Estimates for ideal, clean interfaces

ML-estimated r2SCAN+rVV10 run on monoclinic HfZrO₄ (102) [ferroelectric hafnia (210)] grown on rhombohedral CaCO₃ (10-11) finished: work of separation (WoS) = 1.6 J m⁻²